Estimates, from a fitted model

# ML-estimated thermal expansion coefficient [ppm/K]; ML-estimated bulk modulus [GPa]; ML-estimated Youngs modulus [GPa]
Ir₀.₆₇S₁.₉₆O₀.₀₄ is 8 120 180
K2Tb2As2Se9 is 21 24 31
Tl₃In₃CoI₉Cl₅ is 23 14 17
Zr₃SiC₂ is 7.8 170 300
CuZn₂LaSe₄ is 13 58 72
VI₃O is 26 14 21
Rb₃FeSe₃ is 28 18 21
hexagonal Mg₀.₈Cd₀.₂ (space group P6₃/mmc) is 26 39 49
Mn₃CoH₆O₁₀ is 15 80 120
MgPdO₃ is 9 170 220
Ti₀.₅Fe₁.₅N₀.₉₁ is 12 210 260
NaBr0.95I0.05 is 43 20 27
SeCuO4 is 13 54 76
K₃MgP₂HO₈ is 21 56 80
Fe2SbC is 12 130 150
PSe6 is 26 13 21